# Neural-network predictions (not calculations)

| Crystal | Symmetry | System | Theory | Coherence contribution to lattice thermal conductivity in percent |
|---|---|---|---|---|
| tetragonal As2GdMoO9 | P4/ncc | evaluated at temperature T = 300 K | ML-r2SCAN+U | 26 |